These calculated values have been blurred a little, so none is exact

compound & symmetry & case & method & result \\
\hline
monoclinic ordered Hf$_{0.5}$Zr$_{0.5}$O$_2$ & Pc, monoclinic & La$_{\mathrm{Zr}}$-Ga$_{\mathrm{Hf}}$ associate, an ordered alloy & approximate HSE06 & pairing energy (> 0 is attractive) for Fermi energy at mid-gap -0.22 eV \\
molybdenite (molybdenum disulfide) & P6$_3$/mmc, hexagonal & H$_{\mathrm{i}}$-Vac$_{\mathrm{S}}$ associate & approximate HSE06 & pairing energy (> 0 is attractive) for (Vac$_{\mathrm{S}}$-H$_{\mathrm{i}}$) (q = -1) from Vac$_{\mathrm{S}}$ (q = -1) + H$_{\mathrm{i}}$ (q = 0) 2 eV \\